crystal; space group; functional; remark; result
amorphous La-Si-Ti-O (cation ratio La:Si:Ti = 67:19:14); -; ML-r2SCAN+rVV10; a learned potential made the glass; tensile modulus 82 GPa
BaWNF₅; No. 4; ML-DFT-HSE06; -; static dielectric constant κ 8.2